Approximate values from a learned model for possibly hypothetical materials.

interface of In0.8125Ga0.1875As0.6875P0.3125 with In0.125Al0.25Ga0.625As (substrate: InP(001)) by ML-HSE06 + spin-orbit coupling (remark: this method failed a lab check) → valence-band offset (In0.8125Ga0.1875As0.6875P0.3125 minus In0.125Al0.25Ga0.625As) -0.07 eV
SrSe2 (010) [Pnnm], from the bulk band edges by ML-HSE → ionization energy 5.01 eV
K3Ta2S11 [C2/c], Ba on K's site by ML-DD-RSH-CAM (remark: further charges may be stable) → charge-state transition level (+1/0) referenced to the VBM 2.50 eV
WAs (11-22) [P-6m2] by ML-r²SCAN → surface energy γ 1.44 J/m^2
K4TeCl2 [I4_1/amd] by ML-r²SCAN → optical dielectric constant calculated with r2SCAN 2.72
GeSi2O6 (11-1) [C2/c] by ML-r²SCAN+rVV10 → ionization energy 8.40 eV
Mn7Be8OsS16 [P2_1] by ML-r²SCAN → estimated E_gap 0.70 eV
ScTm3S6 [P21/m] by ML-r²SCAN (remark: 4f levels left out) → estimated E_gap 1.21 eV
Te(10-10) [P3_121]/SrMnO3(100) [Pm-3m] by ML-r²SCAN+rVV10 with HSE06 band edges → valence-band offset (Te minus SrMnO3) 1.63 eV
K2MoO3S [C2/m] by ML-r²SCAN → shear modulus 10.4 GPa
Mg2HgSrSe4 (001) [I-42m] by ML-r²SCAN+rVV10 → surface energy γ 0.56 J/m^2
interface of GaAs0.5Sb0.5 with InP (substrate: InP(110)) by ML-HSE06 + spin-orbit coupling (remark: this method failed a lab check) → valence-band offset (GaAs0.5Sb0.5 minus InP) 0.82 eV
Co2GaF7 [P6_3/mmc] by ML-r²SCAN+U and HSE06 → ε_inf 2.22
interface of PbTiO3 with Ba0.5Pb0.5HfO3 (substrate: KNbO3(001)) by an ML model of a dielectric-dependent hybrid + spin-orbit coupling (remark: this method failed a lab check) → conduction-band offset (Ba0.5Pb0.5HfO3 minus PbTiO3) 0.97 eV
LaCoNi4 [Cmmm] by ML-r²SCAN → bare plasma frequency ωpl 3.70 eV
Y3Ir on amorphous Al2O3 by ML-r²SCAN (remark: a learned potential made the glass; this method failed a lab check) → effective work function 3.37 eV